Source of all values: a machine-learned model estimating the named method's output, not calculations or measurements. Some random noise has been added.

For the binding energy (energy released when two neutral defects form a neutral pair) for the nearest-neighbour pair of the Re_B substitutional defect and an interstitial Zn atom in bulk hexagonal BN, the estimated HSE06 value is 3.29 eV.
Estimated HSE06 predicts the neutral-pair binding energy (positive when the pair is more stable than its separate neutral parts) for C at an interstitial site and an extra Zr atom between lattice sites on neighbouring sites in zinc-blende ZnS to be 4.7 eV.
For the pairing energy (isolated neutral defects minus neutral pair, positive if bound) for the first-neighbour pair formed by H on the O sublattice and Ca at a site normally held by Si in zircon, ZrSiO4, the estimated HSE06 value is 2.9 eV.
Within the estimated HSE06 approximation, the binding energy (drop in energy from two distant neutral defects to one neutral pair) for a pair of adjacent defects in TiO2 (P42/mnm) comprising a single Fe interstitial and the S_i defect takes the value about 1.5 eV.
The estimated HSE06 value of the pair binding energy for rutile SnO2 containing N at a site normally held by O and an interstitial C atom as nearest neighbours (remark: all defects neutral) is about 2.7 eV.
At the estimated HSE06 level, the defect-pair binding energy (all species neutral, positive for attraction) for the 1NN complex of Ru substituting for Hf with the V_Si defect in hafnon, HfSiO4 is 2.03 eV.
Using estimated HSE06, we find that the binding energy (neutral pair relative to its separate neutral parts, positive if bound) for a complex of the C_N substitutional defect and one Sc atom in an interstitial position at nearest-neighbour separation in cubic BN is 4.8 eV.
For Sn on the Ge sublattice and a single Sc interstitial in adjacent positions in the quartz-type GeO2 lattice, the binding energy (drop in energy from two distant neutral defects to one neutral pair) expected from estimated HSE06 is about 1.8 eV.
In estimated HSE06, the association energy (energy released on pairing, with all species neutral) associated with one Zr atom in an interstitial position directly beside the N-on-O substitution in ZnO (P63mc) is 2.55 eV.
Here the neutral binding energy (referenced to the two isolated neutral defects, positive if pairing is favoured) for the first-neighbour pair formed by the N-on-O substitution and a single P atom replacing Hf in monoclinic HfO2 is given by estimated HSE06 as about 4.8 eV.
Note on a pair of adjacent defects in monolayer WS2 comprising Br at a site normally held by S and an adsorbed Ti atom (remark: all defects neutral): pairwise binding energy with estimated HSE06 is 3.84 eV.
Q: What is the estimated HSE06 neutral-pair binding energy (positive when the pair is more stable than its separate neutral parts) for the first-neighbour pair formed by an interstitial Sc atom and interstitial Ag in bulk 2H-MoS2? A: 0.4 eV.
Estimated HSE06 | the Hf adatom next to the As_Mo substitutional defect in monolayer MoS2 | neutral complex binding energy | 3.27 eV
Result for a vacant W site and the Te_S substitutional defect side by side in monolayer WS2, estimated HSE06 level, pair binding strength (energy by which the neutral pair lies below its separate neutral constituents): 1.3 eV.
Using estimated HSE06, we find that the pair stabilization energy (energy saved by combining two neutral defects into a neutral complex) for Zr occupying one La site and one B atom in place of a host La atom in adjacent positions in the La2O3 (P-3m1) lattice is 0.6 eV.
[estimated HSE06] The pair binding strength (energy by which the neutral pair lies below its separate neutral constituents) for the 1NN complex of the As monovacancy with the Nb_i defect in In0.5Ga0.5As, with In and Ga in alternate (001) planes (the real alloy is mostly random) is 1.7 eV.
Question: For bixbyite Sc2O3 containing the Ta interstitial and Co substituting for Sc as nearest neighbours, what is the neutral-pair binding energy (positive when the pair is more stable than its separate neutral parts) in estimated HSE06? Answer: 4.5 eV.
Density functional theory with estimated HSE06 puts the defect-pair binding energy for a single Ga atom replacing Ca adjacent to an extra H atom between lattice sites in CaF2 (remark: all defects neutral) at about 1.4 eV.
